Learned estimates of DFT results (not first-principles results):

| Crystal | Space group | Case | Method | Surface energy per unit area [J m-2] |
|---|---|---|---|---|
| MgBO$_2$F(410) | Pbca | - | ML-r2SCAN | 0.76 |
| Mg2Nb4Ge5 | P4/nmm | (110) surface | ML-r2SCAN | 1.36 |
| MgPd2Si | Cmcm | (011) surface | ML-r2SCAN | 1.23 |
| LiTi$_6$Bi$_2$As$_5$Rh$_3$(001) | P-1 | - | ML-r2SCAN | 0.44 |
| TeS$_7$Cl$_2$(101) | Pnma | - | ML-r2SCAN+rVV10 | 0.14 |
| BaAl$_3$Cd$_2$CuPd(10-10) | P3m1 | - | ML-r2SCAN | 0.89 |
| BaPdGaAl(01-15) | R3m | - | ML-r2SCAN | 0.81 |
| Al$_2$BiSb(0001) | P-6m2 | - | ML-r2SCAN+rVV10 | 0.70 |
| Cu$_2$CaSnS$_4$(102) | I-4 | - | ML-r2SCAN+rVV10 | 0.59 |
| Y2InGaSi | Pmc21 | (102) surface | ML-r2SCAN | 1.12 |
| CoGa | P21/c | (11-1) surface | ML-r2SCAN | 1.55 |
| TaNbAu(20-1) | P2$_1$/m | - | ML-r2SCAN | 2.10 |